Surrogate-model predictions

ML-predicted HSE06 gives the interstitial In atom in the +3 charge state in SiC (4H) a long-range migration barrier of 2.75 eV.